Machine-learning estimates, not calculations

We ran surrogate r²SCAN+rVV10 on TiSe(101̄0) (P6₃/mmc) on a TlInSe₂(211) (I4/mcm) substrate (remark: this method failed a lab check: work of separation) and found that its work of separation (WoS) is 0.54 J m⁻². When a Tl(0001)/Ti₂N(101) (anti-rutile structure) stack is calculated with surrogate r²SCAN+rVV10 (remark: this method has passed no lab check, and failed one on pairs that react), the interfacial cleavage energy is 1.82 J m⁻². When LaSb(100) (Fm3̄m) on a ZrO₂(111̄) (P2₁/c) substrate is calculated with surrogate r²SCAN+rVV10 (remark: this method failed a lab check: work of separation), the work of separation (WoS) is 0.81 J m⁻². We ran surrogate r²SCAN+rVV10 on Nd(0001) (P6₃/mmc) on a NbIr₃(111) (Pm3̄m) substrate and found that its work of separation (WoS) is 3.78 J m⁻². We ran surrogate r²SCAN+rVV10 on RuAl(110) on Ti-ended CaTiO3(010) (orthorhombic perovskite structure) (remark: this method failed a lab check: a work of adhesion's change between two substrates) and found that its interfacial cleavage energy is 1.75 J m⁻². We ran surrogate r²SCAN+rVV10 on Pm(0001) (P6₃/mmc) on a SrZnO₂(100) (Pnma) substrate (remark: this method failed a lab check: work of separation) and found that its work of separation (WoS) is 1.93 J m⁻². We ran surrogate r²SCAN+rVV10 on TaN(101̄0) (P6̄m2) on a Mo₂B(211) (I4/mcm) substrate and found that its work of separation (WoS) is 2.99 J m⁻². When P-3m1 ZrS2(0001) on Pnma SrZnO2(101) is calculated with surrogate r²SCAN+rVV10, the work of separation (WoS) is 0.52 J m⁻². We ran surrogate r²SCAN+rVV10 on Fd-3m ScNi2(100) on Pm-3m CuAu3(111) and found that its work of separation (WoS) is 3.43 J m⁻². When P63/mmc NiSb(10-10) on Fm-3m BaTe(100) is calculated with surrogate r²SCAN+rVV10 (remark: this method failed a lab check: work of separation), the work of separation (WoS) is 0.44 J m⁻². We ran surrogate r²SCAN+rVV10 on Hf₅Al₃N(101̄0) (P6₃/mcm) on a KZnF₃(110) (Pm3̄m) substrate (remark: this method failed a lab check: work of separation) and found that its work of separation (WoS) is 1.51 J m⁻². When an Ag(001)/B-terminated TaB₂(0001) (aluminium diboride structure) stack is calculated with surrogate r²SCAN+rVV10 (remark: this method has passed no lab check, and failed one on pairs that react), the interfacial cleavage energy is 2.23 J m⁻². We ran surrogate r²SCAN+rVV10 on Cu₃Sn(100) (Pmmn) on a PdF₄(100) (Fdd2) substrate (remark: this method failed a lab check: work of separation) and found that its work of separation (WoS) is 3.49 J m⁻². We ran surrogate r²SCAN+rVV10 on MoB₂(101̄4) (R3̄m) on a TcP₃(100) (Pnma) substrate (remark: this method failed a lab check: work of separation) and found that its work of separation (WoS) is 2.44 J m⁻². We ran surrogate r²SCAN+rVV10 on Ti(0001) (P6₃/mmc) on a HfB₂(101̄1) (P6/mmm) substrate and found that its work of separation (WoS) is 4.76 J m⁻². When Ag₂BaSnSe₄(001) (I222) on a NaI(100) (Fm3̄m) substrate is calculated with surrogate r²SCAN+rVV10, the work of separation (WoS) is 0.22 J m⁻². When Ru(0001) (P6₃/mmc) on a Pd₅B₂(201) (C2/c) substrate is calculated with surrogate r²SCAN+rVV10, the work of separation (WoS) is 3.82 J m⁻². When an Y(0001)/Ta-terminated Ta₂N(101̄1) (ε-Fe2N structure) stack is calculated with surrogate r²SCAN+rVV10 (remark: this method has passed no lab check, and failed one on pairs that react), the interfacial cleavage energy is 3.55 J m⁻². When WSi₂(110) (I4/mmm) on a LaCuOSe(100) (P4/nmm) substrate is calculated with surrogate r²SCAN+rVV10 (remark: this method failed a lab check: work of separation), the work of separation (WoS) is 1.41 J m⁻². When CoAl(110) on TeO2(101) (paratellurite structure) is calculated with surrogate r²SCAN+rVV10 (remark: this method failed a lab check: a work of adhesion's change between two substrates), the interfacial cleavage energy is 1.75 J m⁻². When NbGa₃(112) (I4/mmm) on a LaTaO₄(100) (P2₁/c) substrate is calculated with surrogate r²SCAN+rVV10 (remark: this method failed a lab check: work of separation), the work of separation (WoS) is 0.92 J m⁻². When LiCl(100) (Fm3̄m) on a LiF(100) (Fm3̄m) substrate is calculated with surrogate r²SCAN+rVV10, the work of separation (WoS) is 0.21 J m⁻². We ran surrogate r²SCAN+rVV10 on TiAl₃(101) (I4/mmm) on a GaTe(201̄) (C2/m) substrate (remark: this method failed a lab check: work of separation) and found that its work of separation (WoS) is 0.76 J m⁻². We ran surrogate r²SCAN+rVV10 on RuB₂(110) (Pmmn) on a Nb(110) (Im3̄m) substrate and found that its work of separation (WoS) is 4.99 J m⁻². We ran surrogate r²SCAN+rVV10 on K(110) on Sn-ended CaSnO3(010) (orthorhombic perovskite structure) (remark: this method failed a lab check: a work of adhesion's change between two substrates) and found that its interfacial cleavage energy is 1.31 J m⁻². When Au(100) (Fm3̄m) on a LaZn(100) (Pm3̄m) substrate is calculated with surrogate r²SCAN+rVV10, the work of separation (WoS) is 3.22 J m⁻². We ran surrogate r²SCAN+rVV10 on Pt₂Te₃(0001) (R3̄m) on an YPd₃(110) (Pm3̄m) substrate and found that its work of separation (WoS) is 1.73 J m⁻². We ran surrogate r²SCAN+rVV10 on Ni(110) (Fm3̄m) on a MgRh₂O₄(110) (Fd3̄m) substrate (remark: this method failed a lab check: work of separation) and found that its work of separation (WoS) is 2.99 J m⁻². We ran surrogate r²SCAN+rVV10 on Pm-3m MgAu(111) on P63/mcm Zr5Si3(0001) and found that its work of separation (WoS) is 3.26 J m⁻². We ran surrogate r²SCAN+rVV10 on P4/mbm YB4(110) on Fm-3m Au(100) and found that its work of separation (WoS) is 3.1 J m⁻². We ran surrogate r²SCAN+rVV10 on P4/nmm CuMnAs(100) on P63/mmc Zr(10-11) and found that its work of separation (WoS) is 3.25 J m⁻². We ran surrogate r²SCAN+rVV10 on P-6m2 TaN(10-10) on P42/mnm SnO2(101) (remark: this method failed a lab check: work of separation) and found that its work of separation (WoS) is 1.55 J m⁻².